Surrogate-model predictions

zinc-blende GaSb, first-neighbour pair formed by a single Be atom replacing Ga and Al at a site normally held by Ga by ML-HSE06 → binding energy with pair and constituents neutral -0.02 eV
rhombohedral YOF, Zr_i in the +4 charge state by estimated r2SCAN → activation energy for migration 2.38 eV